We used a machine-learned model to estimate what the named method would give for every value below; these are not calculations or measurements. Some random noise has been added.

At the estimated r2SCAN level, the relaxed work of separation (impurity left on the energetically preferred surface) for Ag(111) bonded to Ca-ended orthorhombic perovskite-type CaSnO3(010) with a sheet density of 1.2e15 Si atoms per cm² in between (remark: not checked against measurements) is about 1.2 J/m2.
With the estimated r2SCAN functional, the segregation energy for the Cl interstitial at the interface of Si(001) with an overlayer of TaAl3 (relaxed from COD 4312726) (remark: an idealized interface) works out to -1.6 eV.
The estimated r2SCAN+rVV10 data give the relaxed separation work for Ta(110) in contact with AlN(11-20) (wurtzite structure) across an interface containing S at 13.1 atoms per nm² (remark: this method failed its lab check) as 0.42 J/m2.
The pair dissociation energy (energy needed to split the neutral pair into isolated neutral defects) obtained with estimated HSE06 for an empty W lattice site in the first coordination shell of Sn on the W sublattice in bulk 2H-WSe2 is 0.8 eV.
Question: For the Zr_i defect at the interface of Si(001) with an overlayer of amorphous AlO1.29N0.14 (remark: an idealized interface; a learned potential made the glass), what is the solute segregation energy (energy with the dopant at its preferred interface site less that with it in the semiconductor) in estimated r2SCAN? Answer: -0.1 eV.
If you need the neutral-pair binding energy for Sb substituting for Se with the Mn adatom as its nearest neighbour in monolayer MoSe2, estimated HSE06 gives about 0.33 eV.
The binding energy (drop in energy from two distant neutral defects to one neutral pair) obtained with estimated HSE06 for a pair of adjacent defects in wurtzite BeO comprising one Sc atom in place of a host Be atom and a single vanadium interstitial is -0.5 eV.
The estimated HSE06 number for the interstitial trapping energy (energy before capture minus energy after, neutral charge states throughout) of the defect in germanium made by adding interstitial Ti to a cluster of three N substituted next to a vacancy is 4.2 eV.
Estimated r2SCAN puts the minimum segregation energy (interface minus semiconductor interior, at the most favourable site) for the HfN/Si(111) heterointerface hosting Be on a host lattice site (remark: an idealized interface) at -1.23 eV.
The estimated HSE06 number for the pair binding energy (energy of the isolated neutral defects minus that of the neutral pair) of the first-neighbour pair formed by Sn at a site normally held by Zr and a single Ni interstitial in ZrSiO4 (I41/amd) is 1.0 eV.
Using estimated r2SCAN, we find that the relaxed adhesion energy (work per area to split the interface, minimized over which surface keeps the impurity) for Zn(0001) deposited over N at 9.1 atoms per nm² on TiO2(110) (rutile structure) (remark: not checked against measurements) is 0.3 J/m².
Based on estimated r2SCAN, the interfacial segregation energy for Zn substituting for Si where TiSi meets SiGe(001) (remark: an idealized interface) is estimated at -1.3 eV.
When one Li atom in place of a host Ge atom in the first coordination shell of substitutional In on the Ge site in SiGe, ordered as zinc blende (the real alloy is random) is treated with estimated HSE06, the pair binding strength (energy by which the neutral pair lies below its separate neutral constituents) is 1.24 eV.
Based on estimated HSE06, the pairwise binding energy for Nb substituting for W and a single W adatom side by side in monolayer WS2 (remark: all defects neutral) is estimated at about 1.6 eV.
In the case of the Bi_Ge substitutional defect sitting between the Yb3Si5 film and the Ge(001) surface (remark: an idealized interface), the segregation energy (negative when the best interface site is more stable than a site inside the semiconductor) from estimated r2SCAN is -1.7 eV.
The dopant segregation energy for Se on the Si sublattice in the interfacial region of Mg/Si(001) (remark: an idealized interface), according to estimated r2SCAN, is -3.07 eV.
What does estimated HSE06 give for the defect-pair binding energy (all species neutral, positive for attraction) of SiGe (F-43m) containing the Bi-on-Ge substitution and H at an interstitial site as nearest neighbours? 0.2 eV.
